# A fitted model's guesses for known or invented materials (not calculations)

## Al₃Zr₅ (space group #123)
ML-r²SCAN results
minimum unscreened ħω_p over polarizations: 2.17 eV

## GaK₂NaP₂ (space group #72)
ML-r2SCAN+rVV10 results
second-order elastic constant C66: 15.6 GPa

## Cu₄Fe₅Pd₄Pt₁₁ (space group #6)
ML-r²SCAN results
predicted band gap with SOC: 0.00 eV

## AsF₂Sb(110) surface (space group #36)
ML-r2SCAN+rVV10 results
azimuthally averaged tensile surface stress: -0.05 N/m

## K2NaLiSiO4 (space group C2)
ML-r²SCAN results
vibrational contribution to the free energy at 1000 K: -240 meV atom⁻¹

## AsFe₅SiSn (space group #6)
ML-r²SCAN results
ε2 at 5 eV excluding the intraband (Drude) term: 9.1

## Ru2SnGe2 (space group Pmma)
ML-revTPSS results
magnetic energy difference ΔE = E_other − EFM (lowest-energy other order): 0 meV per magnetic atom

## S₆Tl₂UY₂ (space group #1)
ML-r2SCAN+rVV10 results
atomisation energy per atom: 5.12 eV/atom